Estimates, from a fitted model

# ML-estimated fundamental band gap [electron volts]; ML-estimated compression modulus [GPa]
Sb₀.₉Bi₀.₁Br₃ [R3̄] is 2.72, 11.0
Sr₂LiFe₂N₃ is 0.72, 81
SrCdSiTe₄ is 1.61, 28.7
In₂CuS₄ is 1.09, 69
B₅Sn₆O₄S₇ is 2.05, 36.8
In₀.₈Al₀.₂N is 1.63, 145
Lu₀.₉₉₅Eu₀.₀₀₅OCl [P4/nmm] is 6.18, 66
Rb₂AgBiBr₆ is 2.10, 23.4
Sb₁.₅₆Ga₀.₄₄O₃ is 3.33, 48.8
NbAg3Te4 is 1.43, 20.6
As₂Rb₃S₈Y is 2.29, 18.6
Co₂Te₂.₂₅Ge₀.₇₅O₈ is 3.34, 58
BeCu2SnS4 is 1.73, 80
Cd0.98In0.02S is 2.47, 60
Cu₀.₄₂Bi₁.₉Sb₀.₁Se₃ is 0.64, 41.8
AgSe0.75O0.25 is 0.87, 47.4
La9Ni6Te3O29 is 2.99, 150
RbAuI₂.₇₆F₀.₂₄ is 1.08, 14.2
Al₂GePbSe₆ is 2.03, 31.7
Y₅S₂I₉ is 2.43, 21.8
In₀.₃₄Fe₀.₆₆N is 0.70, 132
Rb₄V₅CdI₀.₁Cl₀.₉O₁₅ is 2.76, 37.7
RbEr₁.₂In₀.₈Ag₃Te₅ is 1.12, 30.9
Sr₃SiO₂(PO₄)₂ is 7.28, 92
BiSbYO₄Cl₀.₉₇F₀.₀₃ is 2.30, 76
Cs₃Bi₁.₉₃Sb₀.₀₇Br₉ is 2.59, 12.5
Al2CuS4 is 1.47, 87
BaAg2SnTe1.2S2.8 is 1.52, 33.7
Na₂Al₃S₈ is 3.08, 28.4
NaH₄C₃F₀.₂₅N₂.₇₅O₄ is 4.90, 22.8
Cu₀.₅GePb₁.₇₅S₂Se₂ is 1.22, 37.8
NaO₀.₃Si₀.₇ is 1.30, 32.4